These calculated values have been blurred a little, so none is exact.

Question: For N on O's site next to a vacancy of O in monoclinic HfO2 (P21/c) (remark: the host may rearrange around N_O–v_O(+5)), what is the charge-state transition level (5+/4+) referenced to the VBM in approximate HSE? Answer: about 0.87 eV.
With exchange and correlation described by approximate HSE, the charge-state transition level (+/0) referenced to the VBM for the (Ga_Al + N_O) complex in α-alumina is 1.05 eV.
When the (Y_Al + N_i) complex in aluminum nitride is treated with approximate PBE0, the charge-state transition level (2+/+) referenced to the VBM is about 0.50 eV.
Result for F on O's site next to W on In's site in InGaZnO4 (P2/m, an ordered alloy), approximate r²SCAN level, charge-state transition level (3+/2+) referenced to the VBM: about 1.79 eV.
For the (C_O + Zr_Hf) complex in o-hafnium oxide (Pca21), the charge-state transition level (+/2-) referenced to the VBM expected from approximate r²SCAN is 2.23 eV.
